AsBa4Cl5 [Immm] / ML-r2SCAN / ρ: 3.63 g/cm^3
Cu2S4SiZr [P3_121] / ML-r2SCANh / predicted Eg^SOC: 1.32 eV
Ag2PdGa10 [I4/mmm] / ML-r2SCAN / absorptive part of the interband relative permittivity at 2 eV: 28.3
nickel(II) niobate(100) slab [Pbcn] / ML-r2SCAN+U / predicted surface band gap: 2.49 eV
Pd5Sc6Sn [Cmmm] / ML-r2SCAN / volume-normalized absorption cross section of a small nanosphere in water (700–1350 nm): 8.29 μm²/μm³
Gd3CdAlS7 [P63] / ML-r2SCAN+rVV10 / CB1–CB2 separation: 0.02 eV
GaNi4SbTb2 [P-3m1] / ML-r2SCAN / ρ: 9.1 g/cm^3
AgLaOTe(102) slab [P4/nmm], from the bulk band edges / ML-r2SCAN / electron affinity: 2.51 eV